Surrogate-model predictions

Pt3Sn(111)/fluorite-structured ThO2(111) interface; ML-predicted r²SCAN+rVV10 (remark: this method failed a lab check: a work of adhesion's change between two substrates); work of interfacial separation per unit area: 1.02 J m-2
tetragonal In(110) on a tetragonal CsN3(101) substrate; ML-predicted r²SCAN+rVV10 (remark: this method failed a lab check: work of separation); interface separation energy: 0.31 J m-2
cubic TiRu(100) on a cubic ScAl3(100) substrate; ML-predicted r²SCAN+rVV10; interface separation energy: 5.02 J m-2
Pm-3m ZrIr3(110) on I4/mmm Sr3Ti2O7(001); ML-predicted r²SCAN+rVV10 (remark: this method failed a lab check: work of separation); interface separation energy: 1.96 J m-2
orthorhombic CaTi2O4(010) on a tetragonal Zr2Ni(110) substrate; ML-predicted r²SCAN+rVV10; interface separation energy: 3.18 J m-2
Fm-3m YH2(111) on Fm-3m K2SiF6(111); ML-predicted r²SCAN+rVV10 (remark: this method failed a lab check: work of separation); interface separation energy: 0.17 J m-2
rhombohedral B6O(0001) on an orthorhombic LaGaO3(110) substrate; ML-predicted r²SCAN+rVV10; interface separation energy: 3.31 J m-2
cubic ZrW2(111) on a hexagonal NdGa2(0001) substrate; ML-predicted r²SCAN+rVV10; interface separation energy: 3.89 J m-2
Pm-3n Mo3Si(100) on I41/a SrZnF4(001); ML-predicted r²SCAN+rVV10 (remark: this method failed a lab check: work of separation); interface separation energy: 0.85 J m-2
I4/mcm Ni2B(110) on Pm-3m NiAl(110); ML-predicted r²SCAN+rVV10; interface separation energy: 3.99 J m-2
Y(0001)/rhombohedral trifluoride-structured AlF3(01−12) interface; ML-predicted r²SCAN+rVV10 (remark: this method failed a lab check: a work of adhesion's change between two substrates); work of interfacial separation per unit area: 1.21 J m-2
cubic InP(110) on a trigonal B2O3(01-11) substrate; ML-predicted r²SCAN+rVV10; interface separation energy: 0.23 J m-2
cubic YAg(110) on a tetragonal Ag2BaGeS4(100) substrate; ML-predicted r²SCAN+rVV10 (remark: this method failed a lab check: work of separation); interface separation energy: 1.72 J m-2
cubic V3Ge(111) on a monoclinic Sr2Ru3O10(100) substrate; ML-predicted r²SCAN+rVV10; interface separation energy: 3.91 J m-2
F-43m CuCl(111)A on F-43m GaP(111)A; ML-predicted r²SCAN+rVV10; interface separation energy: 1.05 J m-2
trigonal SrMg2Sb2(0001) on a triclinic In4Sn3O12(001) substrate; ML-predicted r²SCAN+rVV10; interface separation energy: 2.16 J m-2